Properties predicted by machine learning (not first-principles results).

1. Ni2RhGe2 (space group Pm): ML-r²SCAN ε_2 at 0.5 eV excluding the intraband (Drude) term 38.3
2. Ga3CuAu4Mg2 (space group P-4m2): ML-r²SCAN ε_2 at 0.5 eV excluding the intraband (Drude) term 106
3. Au2Ca5As2 (space group Cmce): ML-r²SCAN ε_2 at 0.5 eV excluding the intraband (Drude) term 26.0
4. PtMo2ZrLa3N3 (space group P3m1): ML-r²SCAN+rVV10 ε_2 at 0.5 eV excluding the intraband (Drude) term 48
5. ZnAuPd2 (space group P4/mmm): ML-r²SCAN ε_2 at 0.5 eV excluding the intraband (Drude) term 18.8
6. ZrW2Ti3 (space group Cmmm): ML-r²SCAN ε_2 at 0.5 eV excluding the intraband (Drude) term 105
7. SnCoMnTi (space group F-43m): ML-r²SCAN ε_2 at 0.5 eV excluding the intraband (Drude) term 40.5
8. Ca3Ge4Si2 (space group C2/m): ML-r²SCAN ε_2 at 0.5 eV excluding the intraband (Drude) term 25.1
9. Pt20U3Si6 (space group Fm-3m): ML-r²SCAN ε_2 at 0.5 eV excluding the intraband (Drude) term 67
10. Cu2MgAlS4 (space group I-42m): ML-r²SCAN ε_2 at 0.5 eV excluding the intraband (Drude) term 10.7
11. Cu3Fe2Ga6Al6 (space group Pba2): ML-r²SCAN ε_2 at 0.5 eV excluding the intraband (Drude) term 43.2
12. Tm2WNbGe2 (space group P-3m1): ML-r²SCAN ε_2 at 0.5 eV excluding the intraband (Drude) term 37.2
13. Gd2YTi8Nb4B3 (space group I4/mmm): ML-r²SCAN ε_2 at 0.5 eV excluding the intraband (Drude) term 86
14. InAu3Sc2 (space group P-3m1): ML-r²SCAN ε_2 at 0.5 eV excluding the intraband (Drude) term 92
15. Ga5FeIr3Rh3 (space group Pmma): ML-r²SCAN ε_2 at 0.5 eV excluding the intraband (Drude) term 36.3
16. CuZn2Al (space group Amm2): ML-r²SCAN ε_2 at 0.5 eV excluding the intraband (Drude) term 46
17. Sr3Li2Ca6Al23 (space group Cmmm): ML-r²SCAN ε_2 at 0.5 eV excluding the intraband (Drude) term 65
18. TiY3Sb5 (space group P63/mcm): ML-r²SCAN+rVV10 ε_2 at 0.5 eV excluding the intraband (Drude) term 33.8
19. CaLa3As4 (space group Pm-3m): ML-r²SCAN+rVV10 ε_2 at 0.5 eV excluding the intraband (Drude) term 17.2
20. BeAl15Si4Ag9Ir2 (space group Fmm2): ML-r²SCAN ε_2 at 0.5 eV excluding the intraband (Drude) term 76
21. Pt3Y2Si2 (space group Pbam): ML-r²SCAN ε_2 at 0.5 eV excluding the intraband (Drude) term 19.2
22. MgPd14Zn (space group P4/mmm): ML-r²SCAN ε_2 at 0.5 eV excluding the intraband (Drude) term 101
23. MgAu5Zn6 (space group Pm): ML-r²SCAN ε_2 at 0.5 eV excluding the intraband (Drude) term 91
24. Bi2ZnSn2 (space group C2/m): ML-r²SCAN ε_2 at 0.5 eV excluding the intraband (Drude) term 124
25. InAu3Ba2Ge4 (space group P-4m2): ML-r²SCAN ε_2 at 0.5 eV excluding the intraband (Drude) term 62
26. InY3C3 (space group Pmma): ML-r²SCAN ε_2 at 0.5 eV excluding the intraband (Drude) term 29.0
27. Sn4Co2Fe2Mn (space group C2/m): ML-r²SCAN ε_2 at 0.5 eV excluding the intraband (Drude) term 53
28. Zr3Sc4Al5Si6Ru12 (space group I-42m): ML-r²SCAN ε_2 at 0.5 eV excluding the intraband (Drude) term 39.5
29. In2Zn3Au8 (space group Cmmm): ML-r²SCAN ε_2 at 0.5 eV excluding the intraband (Drude) term 114
30. Au4Fe4Ge (space group I4/mmm): ML-r²SCAN ε_2 at 0.5 eV excluding the intraband (Drude) term 83
31. HfIn3 (space group Pnma): ML-r²SCAN ε_2 at 0.5 eV excluding the intraband (Drude) term 69
32. Y12SbTeC4Se3S3 (space group Imm2): ML-r²SCAN ε_2 at 0.5 eV excluding the intraband (Drude) term 20.8